Formula	Theory	Remark	Schottky barrier height for electrons [eV]
SrMg(111) contact on Bi2Se3(0001)	ML-r2SCAN+rVV10 with HSE06 band edges	this method failed a lab check	-0.67
Pm-3m NiAl(110) on F-43m AlAs(100), fit 2	ML-r2SCAN+rVV10 with HSE06 band edges	this method failed a lab check	1.09
Ac(100) contact on FeAs2(101)	ML-r2SCAN+rVV10 with HSE06 band edges	this method failed a lab check	0.81
Ag(100) contact on ZnSiAs2(100)	ML-r2SCAN+rVV10 with HSE06 band edges	this method failed a lab check	1.20
Cr2AlC(0001) contact on SiO2(101) [I-42d]	ML-r2SCAN+rVV10 with HSE06 band edges	this method failed a lab check	2.87
HfSi(210) contact on GaF3(01-12), coincidence cell 2	ML-r2SCAN+rVV10 with HSE06 band edges	this method failed a lab check	1.15
YPt3(100) contact on Ca3BiN(100)	ML-r2SCAN+rVV10 with HSE06 band edges	this method failed a lab check	0.99
LaZn5(10-10) contact on ZnTe(100)	ML-r2SCAN+rVV10 with HSE06 band edges	this method failed a lab check	1.22
V3Sn(110) contact on Te2SO7(010)	ML-r2SCAN+rVV10 with HSE06 band edges	this method failed a lab check	2.14
Zr2InN(0001) contact on BiF3(100)	ML-r2SCAN+rVV10 with HSE06 band edges	this method failed a lab check	1.86
TaO2(100) contact on Be2C(111)	ML-r2SCAN+rVV10 with HSE06 band edges	this method failed a lab check	1.41
ScPd3(100) contact on SiO2(001) [P43212]	ML-r2SCAN+rVV10 with HSE06 band edges	this method failed a lab check	3.28
ZrAl3(101) contact on Bi4Te3(10-11)	ML-r2SCAN+rVV10 with HSE06 band edges	this method failed a lab check	0.04
I4/mmm Pa(110) on Pna21 ZnSiN2(010)	ML-r2SCAN+rVV10 with HSE06 band edges	this method failed a lab check	1.95
W2C(101) contact on MgB9N(0001)	ML-r2SCAN+rVV10 with HSE06 band edges	this method failed a lab check	0.97
Ni3P(110) contact on CaO(100)	ML-r2SCAN+rVV10 with HSE06 band edges	this method failed a lab check	2.46
Au(100) contact on SiGe(110)	ML-r2SCAN+rVV10 with HSE06 band edges	this method failed a lab check	0.84
TaO2(101) contact on AgInTe2(110)	ML-r2SCAN+rVV10 with HSE06 band edges	this method failed a lab check	0.05
Mo(110) contact on AlSb(100)	ML-r2SCAN+rVV10 with HSE06 band edges	this method failed a lab check	1.16
TiRu(100) contact on Al2Ge2O7(11-1)	ML-r2SCAN+rVV10 with HSE06 band edges	this method failed a lab check	0.85
Pt(111) contact on Ag2BaS2(0001)	ML-r2SCAN+rVV10 with HSE06 band edges	this method failed a lab check	0.85
Zr2Si(101) contact on BeO(10-10)	ML-r2SCAN+rVV10 with HSE06 band edges	this method failed a lab check	4.45
PdHg(110) contact on KF(100), coincidence cell 2	ML-r2SCAN+rVV10 with HSE06 band edges	this method failed a lab check	3.75
PdCu3(100) contact on Ag2GeO3(010)	ML-r2SCAN+rVV10 with HSE06 band edges	this method failed a lab check	0.10
Pt2B(0001) contact on CoAsS(010)	ML-r2SCAN+rVV10 with HSE06 band edges	this method failed a lab check	0.83
CuAl(001) contact on ZnGa2O4(111), coincidence cell 2	ML-r2SCAN+rVV10 with HSE06 band edges	this method failed a lab check	0.14
PtSi(011) contact on CrN(100)	ML-r2SCAN+rVV10 with HSE06 band edges	this method failed a lab check	0.39
Pnma ZrPtGe(001) on P-3m1 MgBr2(0001)	ML-r2SCAN+rVV10 with HSE06 band edges	this method failed a lab check	1.20
Fm-3m ZrB12(110) on Pmn21 AgCd2GaS4(010)	ML-r2SCAN+rVV10 with HSE06 band edges	this method failed a lab check	0.50
Mo(100) contact on KCl(100)	ML-r2SCAN+rVV10 with HSE06 band edges	this method failed a lab check	1.14
SrRuO3(010) contact on SrS(100)	ML-r2SCAN+rVV10 with HSE06 band edges	this method failed a lab check	2.01
Ti(10-10) contact on GaP(111)B	ML-r2SCAN+rVV10 with HSE06 band edges	this method failed a lab check	1.32